Estimates, from a fitted model

LiDyPd6O8 datasheet
ML-estimated volume per atom (typ.): 11.2 Å³
KNdSn2S6 datasheet
ML-estimated volume per atom (typ.): 24 Å³
Ba3Y5B3Ru4O23 datasheet
ML-estimated volume per atom (typ.): 12.7 Å³
F6H6BO4Br datasheet
ML-estimated volume per atom (typ.): 11.0 Å³
Ti2Tl2Te9 datasheet
ML-estimated volume per atom (typ.): 32 Å³
Hf4CdPd datasheet
ML-estimated volume per atom (typ.): 21 Å³